Estimates from a network trained on simulations for possibly hypothetical materials (not calculations)

When Na2 O7 Sr1 Ta2 (Pc, no. 7) is calculated with ML-r²SCAN, the shear elastic modulus is 71 GPa.
When NbIr3 on c-BN(001) is calculated with ML-r2SCAN with HSE06 band edges (remark: this method failed a lab check), the Schottky barrier to the conduction band is 3.60 eV.
When a-Ge4Sb6Se77Si13 is calculated with ML-r2SCAN+rVV10 (remark: a learned potential made the glass), the density ρ is 4.01 g/cm^3.
When As1 Cd1 Ce1 Sb1 (Cc, no. 9) (T/K = 300) is calculated with ML-r2SCAN+rVV10, the lattice thermal conductivity without isotope scattering is 2.66 W/(m K).